Rough figures, taken from calculations and perturbed at random.

This section concerns Sr on the La site (Sr(La)) in rhombohedral perovskite LaAlO3, whose ε(1+/0) − E_v in approximate HSE06 is -0.1 eV.
Approximate r2SCAN (Ansatz, on a learned potential's structure, coarse mesh) puts the E_seg per defect for a (11-21) GB in Ru with S occupying interstitial sites 1 and 2 and substituting for Ru at both the expanded and compressed sites at about -1.87 eV.
This section concerns C replacing As at the interface between AlAs and the GaAs(001) substrate (1.56×10¹⁴ cm⁻²), whose dopant energy on the As sublattice deep inside AlAs, relative to the primary interface site in approximate r2SCAN is about 0.21 eV.
The table lists the approximate r2SCAN energy of an interstitial in Ge away from the interface, relative to the main interface site for H (interstitial) at the boundary between the GaAs layer and the underlying Ge(001) (1.55×10¹⁴ cm⁻²) (remark: another sort of site lies lower) as about 0.15 eV.
Q: What is the approximate r2SCAN diffusion activation energy for vanadium migration by the vacancy mechanism in Rh (Fm-3m, fcc, on Rh's site, paired with a vacancy of Rh)? A: about 3.40 eV.
Within the approximate r2SCAN+rVV10 with HSE06 band edges approximation, the barrier height Φ_Bn for the LaPd3(111)/Mg4Ta2O9(0001) contact (remark: this method failed a lab check: a barrier's change between two metals on one substrate) takes the value 1.17 eV.
